# Values estimated by a neural network (not calculations)

ML-r2SCAN meta-GGA predicts that Ag3Cu3Sb2Po8 in P1 (remark: without LO-TO splitting) has a maximum zone-center phonon frequency (no LO-TO splitting) of 166 cm-1.